# Predictions of a model fitted to DFT for real and hypothetical materials (not first-principles results)

ML-r2SCAN, from the Fermi surface run on Al3AgY2 (R-3m, #166) finished: average Drude plasma frequency = 4.49 eV
ML-r2SCAN with HSE06 band edges run on gallium nitride (10-10) contacted by ScGa (remark: this method failed a lab check) finished: n-type barrier height = 0.83 eV
ML-DD-RSH-CAM with spin-orbit coupling run on HgCd2Se3 (Imm2, #44) finished: predicted band gap E_g = 1.11 eV
an ML model of the study of a defect (r2SCAN, against HSE06's band edges, with one trapped carrier's self-interaction removed) run on SiPN3 (Cc), B on Si's site (remark: further charges may be stable) finished: defect formation energy at mid-gap under the most favorable growth conditions = 0.83 eV
an ML model of a dielectric-dependent hybrid+SOC run on interface of PbTi0.5Sn0.5O3 with calcium hafnate, pseudomorphic on LaAlO3(001) (remark: this method failed a lab check) finished: VBM of PbSn0.5Ti0.5O3 relative to CaHfO3 = 1.20 eV
ML-r2SCAN+rVV10 with HSE06 band edges run on Fm-3m BaF2(111) on I-42d CuBSe2(110) finished: VBM of BaF2 relative to CuBSe2 = -4.31 eV
ML-DFT-HSE06 run on TiCaLi2O4 (Pmn2_1, #31) finished: predicted band gap E_g = 6.43 eV
ML-r2SCAN+rVV10 with HSE06 band edges run on iron(110) on potassium bromide (001) finished: n-type barrier height = 1.86 eV
ML-DFT-r2SCAN run on Ca3InSc8O16 (Pm), neutral O vacancy, O-rich finished: E_form = 4.91 eV
an ML model of the study of a defect (r2SCAN+rVV10, against HSE06's band edges) run on AlAsO4 (I41/amd), Cu on Al's site (remark: further charges may be stable) finished: defect formation energy at mid-gap under the most favorable growth conditions = 1.07 eV
ML-r2SCAN+rVV10 run on TlNaKAsH3Cl3 (P-1, #2) finished: predicted band gap E_g = 3.06 eV
ML-r2SCAN+rVV10 with HSE06 band edges run on fcc gold(111) contact to CaFe2O4-type strontium indate (100), fit 2 (remark: this method failed a lab check) finished: n-type barrier height = 1.34 eV
ML-DFT-r2SCAN run on hcp molybdenum, Ir at infinite dilution finished: solution energy referenced to the solute's elemental chemical potential = -0.24 eV
ML-r2SCAN+rVV10 run on amorphous Al49Y41Si6Se4 oxide (remark: a learned potential made the glass) finished: per-atom formation energy = -3.44 eV per atom
ML-DFT-r2SCAN run on Sc2NiB5 (Cmcm) finished: G = 170 GPa
ML-DD-r2SCANH with spin-orbit coupling run on InTlAlBN4 (C2/c, #15) finished: predicted band gap E_g = 1.86 eV